These calculated values have been blurred a little, so none is exact

| crystal | space group | case | method | remark | result |
|---|---|---|---|---|---|
| wurtzite ZnO | P63mc | extra, interstitial H atom beside a Zn vacancy | approximate HSE06 | - | binding energy for E_F pinned at mid-gap 2.41 eV |
| monoclinic HfO2 | P21/c | Sr at a site normally held by Hf immediately neighbouring the Lu-on-Hf substitution | approximate HSE06 | - | binding energy with the Fermi level at mid-gap -0.53 eV |
| wurtzite GaN | P63mc | O on N's site next to a vacancy of Ga | approximate HSE06 | - | complex binding energy for total charge -2 2.34 eV |
| zinc-blende GaAs | F-43m | Si on Ga's site next to Te on As's site | approximate HSE06 | - | equilibrium binding energy at mid-gap -0.49 eV |
| zinc-blende SiGe | - | extra F atom between lattice sites as a nearest neighbour of Sb on the Si sublattice, an ordered alloy | approximate HSE06 | F_i can rearrange into a lower defect | neutral-state association energy 1.29 eV |
| sphalerite-type CdTe | - | P on Te's site next to a vacancy of Te | approximate HSE06 | - | binding energy for all-neutral constituents 1.03 eV |
| theta-Al2O3 | - | F on O's site next to a vacancy of Al | approximate HSE06 | - | pair binding energy at total charge +1 1.05 eV |
| zinc-blende InP | F-43m | nearest-neighbour configuration of Si substituting for In and the H interstitial | approximate HSE06 | - | binding energy for E_F pinned at mid-gap 0.24 eV |
| Hf0.5Zr0.5O2 in hafnia's polar orthorhombic form, with Hf and Zr in alternate (001) planes | - | nearest-neighbor pair of substitutional lanthanum on the hafnium sublattice and a F_O substitution | approximate HSE06 | - | pair binding energy at total charge -1 0.37 eV |
| β-Ga2O3 | C2/m | S-on-O substitution with a single Hf atom replacing Ga as its nearest neighbour | approximate HSE06 | Hf_Ga–S_O(+5) may not be converged; the host may rearrange around Hf_Ga–S_O(+5); S_O(+4) may not be converged; the host may rearrange around S_O(+4) | binding energy (positive if they attract) (Hf_Ga(+1) + S_O(+4) → Hf_Ga–S_O(+5)) -1.49 eV |
| c-BN | - | Mg on B's site next to a vacancy of N | approximate HSE06 | v_N can rearrange into a lower defect | binding energy (positive if they attract) (between neutral defects) 7.67 eV |
| germanium | - | N occupying one Ge site immediately neighbouring In occupying one Ge site | approximate HSE06 | - | stabilization energy of the pair in In_Ge(-1) + N_Ge(0) → In_Ge–N_Ge(-1) 1.09 eV |
| silicon | - | Au_Si substitution next to Se at a Si site | approximate HSE06 | - | energy gain upon Au_Si(-1) + Se_Si(0) → Au_Si–Se_Si(-1) 1.79 eV |
| A-type La2O3 | - | Hf occupying one La site as a nearest neighbour of the Y_La substitutional defect | approximate HSE06 | a level of Hf_La(0) may be missing | pair binding energy at total charge 0 0.04 eV |
| MgO | Fm-3m | N on the O sublattice and a single N atom replacing O side by side | approximate HSE06 | - | complex binding energy with E_F at mid-gap -0.58 eV |
| anatase TiO2 | - | H_i interstitial beside the O vacancy | approximate HSE06 | the atom fills the vacancy | energy released by the reaction v_O(+2) + H_i(+1) + 2 e⁻ → v_O–H_i(+1) 0.7 eV |
| alpha-quartz SiO2 | P3221 | nearest-neighbor pair of a missing oxygen atom and arsenic on the silicon site | approximate HSE06 | - | complex binding energy for total charge -1 1.02 eV |
| monoclinic ZrO2 | - | Al occupying one Zr site immediately neighbouring substitutional Ga on the Zr site | approximate HSE06 | - | binding energy at E_F = mid-gap 0.85 eV |
| wurtzite AlN | - | Hf on the Al site paired with Mg replacing an Al atom | approximate HSE06 | - | binding energy when E_F lies at mid-gap 0.71 eV |
| fluorite CaF2 | - | one H atom in an interstitial position in the first coordination shell of O substituting for F | approximate HSE06 | - | fixed-charge binding energy (q = +1) 0.97 eV |
| diamond (C) | - | Si substituting for C beside an Al atom occupying a C site | approximate HSE06 | - | charge-conserving binding energy for Al_C(-1) + Si_C(0) → Al_C–Si_C(-1) -3.65 eV |
| 2H-WSe2 | - | Ta at a site normally held by W paired with one N atom in place of a host Se atom at nearest-neighbour distance | approximate HSE06 | - | binding energy (positive if they attract) (N_Se(-1) + Ta_W(-1) → N_Se–Ta_W(-2)) -0.45 eV |
| cubic ZnSe | - | In on the Zn sublattice and the Zn vacancy side by side | approximate HSE06 | - | binding energy with pair and constituents neutral 2.76 eV |
| bixbyite Sc2O3 | - | Al_Sc substitutional defect adjacent to the H_i defect | approximate HSE06 | - | reaction energy gain for Al_Sc(0) + H_i(+1) → Al_Sc–H_i(+1) -0.19 eV |